1. tin(100) on an aluminum fluoride (01−12) substrate: ML-r2SCAN+rVV10 with HSE06 band edges electron Schottky barrier 1.61 eV
2. iridium(001) on a diamond-type carbon(001) substrate: ML-r2SCAN+rVV10 with HSE06 band edges electron Schottky barrier 4.47 eV
3. Mg(0001) on TiO2(110) (rutile structure): ML-r2SCAN+rVV10 with HSE06 band edges electron Schottky barrier 0.28 eV
4. Ir(111) on MgF2(110) (rutile structure): ML-r2SCAN+rVV10 with HSE06 band edges electron Schottky barrier 3.59 eV
5. zinc(0001) on a K-terminated potassium magnesium fluoride (001) substrate: ML-r2SCAN+rVV10 with HSE06 band edges electron Schottky barrier 4.86 eV
6. Fe(110) on AlN(11−20) (wurtzite structure): ML-r2SCAN+rVV10 with HSE06 band edges electron Schottky barrier 2.76 eV
7. nickel monoaluminide (110) on a corundum-type indium oxide (01−12) substrate: ML-r2SCAN+rVV10 with HSE06 band edges electron Schottky barrier -0.38 eV
8. CuPd(110) on an yttrium disilicate (111) substrate: ML-r2SCAN+rVV10 with HSE06 band edges electron Schottky barrier 2.90 eV
9. tantalum(110) on a rutile-type germanium dioxide (101) substrate: ML-r2SCAN+rVV10 with HSE06 band edges electron Schottky barrier 0.37 eV
10. titanium nitride (001) on a β-gallia-type alumina(100) substrate: ML-r2SCAN+rVV10 with HSE06 band edges electron Schottky barrier 1.46 eV
11. Bi(0001) on NaTaO3(001) (orthorhombic perovskite structure): ML-r2SCAN+rVV10 with HSE06 band edges electron Schottky barrier 0.42 eV
12. iridium(111) on a scandium disilicate (111) substrate: ML-r2SCAN+rVV10 with HSE06 band edges electron Schottky barrier 2.73 eV
13. Co(0001) on CaWO4(112) (scheelite structure): ML-r2SCAN+rVV10 with HSE06 band edges electron Schottky barrier 1.38 eV
14. iridium(001) on a 4H-type silicon carbide (10−10) substrate: ML-r2SCAN+rVV10 with HSE06 band edges electron Schottky barrier 1.91 eV
15. osmium(0001) on a rutile-type germanium dioxide (100) substrate: ML-r2SCAN+rVV10 with HSE06 band edges electron Schottky barrier 0.76 eV
16. Pt(111) on TiO2(001) (anatase structure): ML-r2SCAN+rVV10 with HSE06 band edges electron Schottky barrier 0.76 eV
17. Zn(0001) on HfO2(100) (polar orthorhombic hafnia structure): ML-r2SCAN+rVV10 with HSE06 band edges electron Schottky barrier 1.45 eV
18. lead(111) on a diamond-type carbon(001) substrate: ML-r2SCAN+rVV10 with HSE06 band edges electron Schottky barrier 4.38 eV
19. Pt3Sn(111) on a zinc tungstate (010) substrate: ML-r2SCAN+rVV10 with HSE06 band edges electron Schottky barrier 0.99 eV
20. chromium(110) on a barium fluoride (111) substrate: ML-r2SCAN+rVV10 with HSE06 band edges electron Schottky barrier 2.44 eV
21. TiN(001) on WO3(001) (monoclinic tungsten trioxide structure): ML-r2SCAN+rVV10 with HSE06 band edges electron Schottky barrier 0.10 eV
22. cadmium(0001) on a barium oxide (110) substrate: ML-r2SCAN+rVV10 with HSE06 band edges electron Schottky barrier 0.68 eV
23. RuAl(110) on In2O3(110) (bixbyite structure): ML-r2SCAN+rVV10 with HSE06 band edges electron Schottky barrier -0.36 eV
24. Rh(001) on CaMoO4(001) (scheelite structure): ML-r2SCAN+rVV10 with HSE06 band edges electron Schottky barrier 1.03 eV
25. osmium(0001) on a disilicon dinitride oxide (110) substrate: ML-r2SCAN+rVV10 with HSE06 band edges electron Schottky barrier 4.31 eV
26. iron(110) on a Sr-terminated strontium stannate (010) substrate: ML-r2SCAN+rVV10 with HSE06 band edges electron Schottky barrier 0.02 eV
27. CuPd(110) on BaO-ended BaZrO3(001) (cubic perovskite structure): ML-r2SCAN+rVV10 with HSE06 band edges electron Schottky barrier 2.25 eV
28. aluminum(001) on a Sr-terminated strontium hafnate (101) substrate: ML-r2SCAN+rVV10 with HSE06 band edges electron Schottky barrier 1.47 eV
29. molybdenum(110) on a gallium nitride (10−10) substrate: ML-r2SCAN+rVV10 with HSE06 band edges electron Schottky barrier 1.13 eV
30. bismuth(0001) on a lanthanum scandate (010) substrate: ML-r2SCAN+rVV10 with HSE06 band edges electron Schottky barrier 2.87 eV
31. iron(110) on a zinc gallate (001) substrate: ML-r2SCAN+rVV10 with HSE06 band edges electron Schottky barrier 0.83 eV
32. Au(111) on AlF3(01−12) (rhombohedral trifluoride structure): ML-r2SCAN+rVV10 with HSE06 band edges electron Schottky barrier 2.30 eV